Learned estimates of DFT results for real and hypothetical materials (not first-principles results).

When B-terminated rhenium diboride-type ReB2(0001) covered by Pt3Sn(111) is calculated with ML-r2SCAN+rVV10 (remark: this method failed a lab check), the reversible work per unit area to separate the interface into two free surfaces is 2.20 J m-2.
We ran ML-r2SCAN on the LuGe2 (211) surface in #141 and found that its electron work function is 4.15 eV.
We ran ML-r2SCAN+rVV10, quasi-harmonic to first order on InSi2Sb in #122 and found that its r²SCAN orientation-averaged coefficient of linear thermal expansion at 300 K is 4.7 ppm/°C.
We ran ML-r2SCAN+rVV10 with HSE06 band edges on a H interstitial in hydrohalite (NaCl·2H2O) (in the growth regime where the defect forms most readily) (remark: further charges may be stable) and found that its defect formation enthalpy with the Fermi energy at midgap is 1.40 eV.
We ran ML-HSE06+SOC on the Hg0.0625Zn0.9375S0.875Se0.125/ZnTe0.1875Se0.8125 heterojunction, pseudomorphic on Zn0.6875Mg0.3125S(001) (remark: this method failed a lab check) and found that its conduction band offset of ZnSe0.8125Te0.1875 with respect to Hg0.0625Zn0.9375S0.875Se0.125 is 0.11 eV.
When RaLi4Si2Te2S5 in Cmc21 is calculated with ML-r2SCAN+rVV10, quasi-harmonic to first order, the r²SCAN orientation-averaged coefficient of linear thermal expansion at 300 K is 17.6 ppm/°C.
We ran ML-r2SCAN+rVV10 with HSE06 band edges on Cmc21 Al4CO4(110) on I-42d CuGaS2(110) and found that its valence band offset of Al4CO4 with respect to CuGaS2 is -1.68 eV.
We ran ML-r2SCAN on the IrFe3Hf2 (10-11) surface in #194 and found that its surface energy γ is 2.61 J m-2.
When the nickel–mercury anti-site defect pair in NiHg2 in #140 (charge: 0) is calculated with ML-r2SCAN, the total energy change on exchanging the positions of two nearby atoms is 1.11 eV.
We ran ML-r2SCAN+rVV10 on the Zr4BaSe8 (0001) surface in #166 and found that its electron work function is 1.96 eV.
We ran ML-r2SCAN on NiLaFSe in #129 and found that its εs is 21.0.
When Pt2SeS3 in #12 is calculated with ML-r2SCAN+rVV10, the B0 is 45.6 GPa.
When glassy 74WO3-26ZnO (mol%) is calculated with ML-r2SCAN with HSE06's shift (remark: a learned potential made the glass; this method failed a lab check), the predicted Tauc gap is 4.16 eV.
When I4/m Hf5Se4(110) on R-3m AgInO2(01-12) is calculated with ML-r2SCAN+rVV10 (remark: this method failed a lab check), the work per unit area to separate the interface into two free surfaces is 1.68 J m-2.
We ran ML-r2SCAN on Ti6PdS12 in #12 and found that its Drude plasma frequency is 1.39 eV.
When Zn4CrV in #216 is calculated with ML-r2SCAN, the Drude plasma frequency is 2.77 eV.
We ran ML-r2SCAN on Cu10Ca12PSeS14 in #107 and found that its elastic shear modulus is 41.4 GPa.
We ran ML-HSE06 on a learned potential's paths on migration of the F vacancy in Ge4OF6 in #205 (ion charge: -1, path: the easiest) and found that its migration energy barrier is 0.28 eV.
When the TaCu3Te2Se2 (112) surface in #35 is calculated with ML-r2SCAN, the ionization potential (IP) is 4.79 eV.
When amorphous SiO2/HfO2 with an oxide layer of 75% Na and 25% B is calculated with ML-r2SCAN (remark: a learned potential made the glass; this method failed a lab check; the HfO2 is largely crystalline), the Vth change is -1.374 V.
We ran ML-r2SCAN on glassy 62.1GeO2-22.8Ta2O5-9.7Al2O3-5.5Sc2O3 (mol%) (remark: a learned potential made the glass) and found that its formation energy per atom (ΔEf) is -2.64 eV atom⁻¹.
We ran ML-r2SCAN+U on Ta4IrIn4O12 in #8 and found that its Drude plasma frequency is 2.02 eV.
We ran ML-r2SCAN on TaNiSi in P21/m and found that its Drude plasma frequency is 2.82 eV.
When the In0.6875Al0.125Ga0.1875As0.5Sb0.5/Zn0.5Mg0.5Se0.125Te0.875 heterojunction, pseudomorphic on AlAs0.375Sb0.625(001) is calculated with ML-HSE06+SOC (remark: this method failed a lab check), the valence band offset of In0.6875Al0.125Ga0.1875As0.5Sb0.5 with respect to Zn0.5Mg0.5Se0.125Te0.875 is 0.86 eV.
We ran ML-r2SCAN on the Be8Hf5Sm2C8N4 (31-2) surface in #12 and found that its electron work function is 3.26 eV.
We ran ML-r2SCAN+rVV10 on Nb2Zr2P3 in #156 and found that its elastic shear modulus is 88 GPa.
We ran ML-r2SCAN on a neutral Sn vacancy in SnMn3VTi in #156 (tin-rich environment) and found that its energy of formation is 2.29 eV.
We ran ML-r2SCAN on Mg2O4 in #63 and found that its formation energy is -1.79 eV atom⁻¹.
When C8H12NiK2N12 in #148 is calculated with ML-r2SCAN and r2SCAN+rVV10, the εs is 4.31.
We ran ML-r2SCAN+rVV10 on glassy C58Si38H4 (2.728 g/cm3) (remark: a learned potential made the glass) and found that its Young's modulus of elasticity is 277 GPa.
We ran ML-HSE06 on N on O's site in AgScO2 in R-3m (remark: further charges may be stable) and found that its charge-state transition level (0/-1) referenced to the VBM is 1.09 eV.
When cubic La(111) on CuPN2(101) is calculated with ML-r2SCAN+rVV10 with HSE06 band edges (remark: this method failed a lab check), the n-type Schottky barrier is 1.75 eV.